{"formula": "SrSeO2", "sg": "C2/c", "xc": "ML-r2SCAN+rVV10 shifted to the HSE06 gap", "refractive index at long wavelengths": 1.91}
{"formula": "B17H13BrO2Te", "sg": "P-1", "xc": "ML-r2SCAN+rVV10 shifted to the HSE06 gap", "refractive index at long wavelengths": 1.92}
{"formula": "ZrTe5", "sg": "Cm", "xc": "ML-r2SCAN shifted to the HSE06 gap + spin-orbit coupling", "refractive index at long wavelengths": 5.14}
{"formula": "Rb2Hg(SeO3)2", "sg": "R-3m", "xc": "ML-r2SCAN shifted to the HSE06 gap", "refractive index at long wavelengths": 1.82}
{"formula": "Ca5Sb4", "sg": "Cmce", "xc": "ML-r2SCAN+rVV10 shifted to the HSE06 gap", "refractive index at long wavelengths": 3.30}
{"formula": "CoZr(SO4)3", "sg": "R3c", "xc": "ML-r2SCAN+U shifted to the HSE06 gap", "refractive index at long wavelengths": 1.61}
{"formula": "YN", "sg": "P63/mmc", "xc": "ML-r2SCAN+rVV10 shifted to the HSE06 gap", "refractive index at long wavelengths": 2.45}
{"formula": "LuP3O9", "sg": "Cc", "xc": "ML-r2SCAN shifted to the HSE06 gap", "refractive index at long wavelengths": 1.563}
{"formula": "SnEu(OH)2Br2", "sg": "Cm", "xc": "ML-r2SCAN shifted to the HSE06 gap", "refractive index at long wavelengths": 1.97}
{"formula": "C4H5ON2Br", "sg": "P-1", "xc": "ML-r2SCAN+rVV10 shifted to the HSE06 gap", "refractive index at long wavelengths": 1.77}
{"formula": "Li2RaP2", "sg": "I4/mmm", "xc": "ML-r2SCAN shifted to the HSE06 gap", "refractive index at long wavelengths": 2.84}
{"formula": "Li2SbAsO4F4", "sg": "P-1", "xc": "ML-r2SCAN+rVV10 shifted to the HSE06 gap", "refractive index at long wavelengths": 1.62}
{"formula": "Ag2SeF6", "sg": "C2/m", "xc": "ML-r2SCAN shifted to the HSE06 gap", "refractive index at long wavelengths": 1.79}
{"formula": "Cs3MoO4F", "sg": "Pnma", "xc": "ML-r2SCAN shifted to the HSE06 gap", "refractive index at long wavelengths": 1.71}
{"formula": "CsAgAl2Br8", "sg": "P-3", "xc": "ML-r2SCAN shifted to the HSE06 gap + spin-orbit coupling", "refractive index at long wavelengths": 1.82}
{"formula": "Cr(AsH3)4ICl2", "sg": "C2/m", "xc": "ML-r2SCAN+U+rVV10 shifted to the HSE06 gap", "refractive index at long wavelengths": 2.02}
{"formula": "CsSrCl3", "sg": "P4/mbm", "xc": "ML-r2SCAN+rVV10 shifted to the HSE06 gap", "refractive index at long wavelengths": 1.62}
{"formula": "Ce2CdO2Se2", "sg": "P42/nmc", "xc": "ML-r2SCAN shifted to the HSE06 gap", "refractive index at long wavelengths": 2.37}
{"formula": "CsTa3O6(TeO3)2", "sg": "P-3m1", "xc": "ML-r2SCAN shifted to the HSE06 gap", "refractive index at long wavelengths": 2.03}
{"formula": "Ag5BiH8", "sg": "I-4m2", "xc": "ML-r2SCAN shifted to the HSE06 gap", "refractive index at long wavelengths": 2.69}
{"formula": "SbAs2O6F", "sg": "C2/c", "xc": "ML-r2SCAN shifted to the HSE06 gap", "refractive index at long wavelengths": 1.83}
{"formula": "LiWAsO6", "sg": "P-31c", "xc": "ML-r2SCAN shifted to the HSE06 gap", "refractive index at long wavelengths": 2.11}
{"formula": "Fr2K3AtO6", "sg": "C2/m", "xc": "ML-r2SCAN shifted to the HSE06 gap", "refractive index at long wavelengths": 1.84}
{"formula": "GdPdAsO6", "sg": "P312", "xc": "ML-r2SCAN shifted to the HSE06 gap", "refractive index at long wavelengths": 2.22}
{"formula": "Fr5LiGaSb3", "sg": "I-4m2", "xc": "ML-r2SCAN+rVV10 shifted to the HSE06 gap", "refractive index at long wavelengths": 2.79}
{"formula": "KLiCu2I4", "sg": "I222", "xc": "ML-r2SCAN+rVV10 shifted to the HSE06 gap", "refractive index at long wavelengths": 1.95}
{"formula": "Ge3HfO8", "sg": "P3221", "xc": "ML-r2SCAN shifted to the HSE06 gap", "refractive index at long wavelengths": 1.70}
{"formula": "AgGeBO4", "sg": "I-4", "xc": "ML-r2SCAN shifted to the HSE06 gap", "refractive index at long wavelengths": 1.77}
{"formula": "Ba9Sr3Am2O16", "sg": "P4", "xc": "ML-r2SCAN shifted to the HSE06 gap", "refractive index at long wavelengths": 1.93}
{"formula": "BiIn3Se6", "sg": "P21/m", "xc": "ML-r2SCAN+rVV10 shifted to the HSE06 gap", "refractive index at long wavelengths": 3.31}
{"formula": "CaSnF6", "sg": "P1", "xc": "ML-r2SCAN+U shifted to the HSE06 gap", "refractive index at long wavelengths": 1.386}
{"formula": "SrNb6O16", "sg": "Cm", "xc": "ML-r2SCAN shifted to the HSE06 gap", "refractive index at long wavelengths": 2.21}